# Approximate values from a learned model for real and hypothetical materials

amorphous Mg56Sb38La6 oxide by an ML model of a learned potential → density 4.21 g/cm³
Ir2FeSn (space group C2/m) by ML-PBEsol → resistivity at 300 K 19.4 μΩ cm
Ca₅NiO₆(131) surface (space group C2/m, No. 12), from the bulk band edges by ML-r2SCAN+U → ionization potential 4.37 eV
Hg3BeSe4 (space group P-43m) by ML-r2SCAN and r2SCAN+rVV10 → static dielectric constant 20.1